Estimates for ideal, clean interfaces

Dy(0001) on RbTbSe2(11-20) | ML-estimated r2SCAN+rVV10 (remark: this method failed a lab check: work of separation) | work of separation W_sep: 1.18 J/m²
SiO2(110) (I-42d) on TeO2(110) | ML-estimated r2SCAN+rVV10 | work of separation W_sep: 1.43 J/m²
Ta2O5(100) on Ba3P2O8(0001) | ML-estimated r2SCAN+rVV10 | work of separation W_sep: 0.62 J/m²
Zr3AlN(021) on Zn2V2O7(110) | ML-estimated r2SCAN+rVV10 (remark: this method failed a lab check: work of separation) | work of separation W_sep: 3.26 J/m²
TaGe2(0001) on TaSi2(0001) | ML-estimated r2SCAN+rVV10 | work of separation W_sep: 4.66 J/m²
V2AlC(0001) on CuInTe2(110) | ML-estimated r2SCAN+rVV10 (remark: this method failed a lab check: work of separation) | work of separation W_sep: 2.53 J/m²
Pt(110) on TlI(010) | ML-estimated r2SCAN+rVV10 (remark: this method failed a lab check: work of separation) | work of separation W_sep: 1.3 J/m²
I41md NbP(001) on Pnma TlF3(010) | ML-estimated r2SCAN+rVV10 (remark: this method failed a lab check: work of separation) | work of separation W_sep: 6.38 J/m²
Fm-3m Ir(100) on R-3 Pd20Te7(01-12) | ML-estimated r2SCAN+rVV10 | work of separation W_sep: 3.71 J/m²
WN(10-10) on InP(110) | ML-estimated r2SCAN+rVV10 (remark: this method failed a lab check: work of separation) | work of separation W_sep: 0.59 J/m²
CoS2(100) on K3OI(100) | ML-estimated r2SCAN+rVV10 (remark: this method failed a lab check: work of separation) | work of separation W_sep: 0.81 J/m²
La(001) on top of Zr-ended ZrB2(0001) | ML-estimated r2SCAN+rVV10 (remark: this method has passed no lab check, and failed one on pairs that react) | work of separation W_sep: 2.49 J/m²
V2AlC(0001) on CaTiO3(100) | ML-estimated r2SCAN+rVV10 (remark: this method failed a lab check: work of separation) | work of separation W_sep: 2.59 J/m²
cubic La(111) on cubic ZrO2(111) | ML-estimated r2SCAN+rVV10 (remark: this method failed a lab check: work of separation) | work of separation W_sep: 1.72 J/m²
Si(100) on Ge(110) | ML-estimated r2SCAN+rVV10 | work of separation W_sep: 2.28 J/m²
P63/mmc Tl(10-10) on Fm-3m Al(100) | ML-estimated r2SCAN+rVV10 | work of separation W_sep: 1.12 J/m²
YGe(001) on BeTe(111)A | ML-estimated r2SCAN+rVV10 (remark: this method failed a lab check: work of separation) | work of separation W_sep: 1.24 J/m²
CoSi(110) on Cu2CdSiTe4(110) | ML-estimated r2SCAN+rVV10 (remark: this method failed a lab check: work of separation) | work of separation W_sep: 1.42 J/m²
Fd-3m YIr2(111) on F-43m CdTe(111)A | ML-estimated r2SCAN+rVV10 (remark: this method failed a lab check: work of separation) | work of separation W_sep: 2.19 J/m²
hexagonal NbN(10-11) on LaPb3(110) | ML-estimated r2SCAN+rVV10 | work of separation W_sep: 2.17 J/m²
Ta(110) on top of ScN(001) | ML-estimated r2SCAN+rVV10 (remark: this method failed its lab check) | work of separation W_sep: 2.34 J/m²
Fm-3m ScAs(100) on Pm-3m ScPt3(100) | ML-estimated r2SCAN+rVV10 | work of separation W_sep: 3.02 J/m²
Pd(111) on top of Cu2O(111) | ML-estimated r2SCAN+rVV10 (remark: this method failed a lab check: a work of adhesion's change between two substrates) | work of separation W_sep: 2.2 J/m²
TmIn3(111) on Ho2O2Se(0001) | ML-estimated r2SCAN+rVV10 (remark: this method failed a lab check: work of separation) | work of separation W_sep: 1.12 J/m²